Machine-learning estimates for known or invented materials:

* Ba2SiSe2S2 (P21/m): ML-r²SCAN and r²SCAN+rVV10 static dielectric constant ε0 11